According to ML-HSE, Ti on La's site in La2GaN3 (C2/c) (remark: further charges may be stable) has a transition level below conduction band (+1/0) of 0.5 eV. At the ML-r2SCAN with HSE06 band edges level, a W dopant on a S site (W_S) in spinel magnesium scandium sulfide (remark: further charges may be stable) shows a transition level below conduction band (+1/0) of 0.7 eV. At the ML-HSE level, a Si dopant on an Al site (Si_Al) in silver aluminium sulfide (I-42d, No. 122) (remark: further charges may be stable) shows a transition level below conduction band (+1/0) of 0.3 eV. At the ML-HSE level, a Gd dopant on a Cd site (Gd_Cd) in ZnCd2Te2Se (Cmc21, No. 36) (remark: further charges may be stable; 4f levels left out) shows a transition level below conduction band (+1/0) of 0.0 eV.